Estimates, from a fitted model

# ML-estimated refractive index; ML-estimated elastic modulus [GPa]
RbBe₂B₀.₈In₀.₂O₃F₂, 1.49 85
LaLuS₃ (lanthanum lutetium sulfide), 2.65 87
Ga₂Se₅O₁₃, 1.86 57
Cs₄Cd₃F₁₀ (cesium cadmium fluoride), 1.53 54
Cs2SiNiO4 (space group Cmc21), 1.70 57
AlSiH9C3Br2O, 1.62 15.0
ZnH4NCl3, 1.62 19.0
NaTi₂GdO₆ (sodium titanium gadolinium oxide), 2.30 228